Estimates, from a fitted model

Columns: ML-estimated band gap energy [eV]; ML-estimated ΔH_f [eV atom⁻¹]; ML-estimated linear thermal expansion coefficient [10⁻⁶/K]; ML-estimated Debye temperature [K]; ML-estimated volume per atom [Å³ per atom]
In₃Na₇O₈ = 3.18, -1.7, 19.0, 380, 14.27
Fe3BTeO9 = 2.26, -1.7, 7.2, 520, 10.57
SrAg₂SnS₄ = 1.59, -0.9, 14.8, 200, 23.6
SiO₀.₈S₁.₂ = 5.22, -1.7, 9.0, 360, 20.3
In₆O₇ = 1.60, -1.7, 11.2, 340, 14.68
V₈O₇ = 0.20, -2.2, 10.4, 590, 9.52
K₂Gd₄Cu₄S₉ = 1.94, -1.6, 15.1, 270, 21.4
Tm₂Fe₂TeBi₂O₈ = 1.33, -2.1, 10.9, 290, 14.90